Estimated by a model fitted to DFT

| Crystal | Symmetry | System | Method | Remark | Result |
|---|---|---|---|---|---|
| θ-Al2O3 | C2/m | N on O's site next to Sb on Al's site | ML-HSE06 | - | binding energy of the complex (N_{O}[−] + Sb_{Al}[2+] -> (N_{O}-Sb_{Al})[+], positive if bound) 2.46 eV |
| monoclinic O2Zr | - | complex formed by a Zr vacancy and a substitutional N impurity at the O site | estimated HSE06 | - | binding energy of the complex (Fermi level at the conduction band minimum, positive if bound) -0.85 eV |
| Si | - | complex formed by substitutional Ge and substitutional Br | ML-predicted HSE06 | shallow levels aren't counted | trap depth Ec − Et (+/2+) 0.63 eV |
| h-BN | P63/mmc | Si on N's site next to interstitial Mn | estimated HSE06 | - | binding energy of the complex (Si_{N}[+] + Mn_{i}[+] -> (Si_{N}-Mn_{i})[2+], positive if bound) 1.48 eV |
| 2H-MoS2 | - | complex formed by a substitutional O impurity at the S site and a substitutional Al impurity at the Mo site | surrogate HSE06 | - | binding energy of the complex (neutral pair from neutral constituents, positive if bound) 0.41 eV |
| C | Fd-3m, cubic | complex formed by interstitial H and interstitial F | ML-estimated HSE06 | - | binding energy of the complex (F_{i}[−] + H_{i}[−] -> (F_{i}-H_{i})[2−], positive if bound) -0.6 eV |
| tungstenite (S2W) | P63/mmc, hexagonal | complex formed by a substitutional Cl impurity at the S site and a substitutional Be impurity at the W site | estimated HSE06 | - | binding energy of the complex (Be_{W}[2−] + Cl_{S}[+] -> (Be_{W}-Cl_{S})[−], positive if bound) 1.81 eV |
| bromellite (BeO) | - | complex formed by a substitutional N impurity at the O site and a substitutional Lu impurity at the Be site | estimated HSE06 | - | binding energy of the complex (Lu_{Be}[+] + N_{O}[−] -> (Lu_{Be}-N_{O})[0], positive if bound) 1.2 eV |
| β-Si3N4 | P63/m | Be on Si's site next to interstitial Mn | ML-predicted HSE06 | shallow levels aren't counted | trap level Et − Ev (−/0) 3.13 eV |
| 4H-CSi | - | complex formed by a substitutional Ta impurity at the C site and a substitutional Be impurity at the Si site | ML-estimated HSE06 | - | binding energy of the complex (Be_{Si}[0] + Ta_{C}[+] -> (Be_{Si}-Ta_{C})[+], positive if bound) 3.06 eV |
| W | - | migration of the Cl_{W}–V_{W} pair | ML-r2SCAN | - | migration barrier 1.9 eV |
| β-Ga2O3 | - | complex formed by interstitial Co and a substitutional As impurity at the Ga site | ML-predicted HSE06 | shallow levels aren't counted | trap level Et − Ev (+/2+) 2.44 eV |